## SrIrInSn (R3m)
ML-r²SCAN results
ε2 at 0.75 eV excluding the intraband (Drude) term: 24.7

## W3NbTe6Se2 (Pmm2)
ML-r2SCAN+rVV10 results
ε2 at 0.75 eV excluding the intraband (Drude) term: 2.99

## Pr3H3SO2 (P63/mmc), for T = 300 K
ML-r²SCAN results
anharmonic phonon line width in % of frequency (heat-capacity-weighted average): 1.66

## Tl2TeO (P2/m), for T = 300 K
ML-r2SCAN+rVV10 results
κL,c: 0.43 W/(m K)

## Pd5Zr (Cmmm)
ML-r²SCAN results
C33: 238 GPa

## Si0.59375Ge0.375Sn0.03125–Si heterointerface, strained to Si0.25Ge0.75 (001)
ML-HSE06 + SOC results
predicted band gap of Si0.59375Ge0.375Sn0.03125: 0.82 eV

## Zn4FeP2 (P2/m)
ML-r2SCAN+rVV10 results
ε2 at 1.5 eV excluding the intraband (Drude) term: 17.5

## CsPuBr2Cl6 (P-1)
ML-r2SCAN+U results
magnetic energy difference ΔE = E_other − EFM (lowest-energy other order): -2 meV per magnetic atom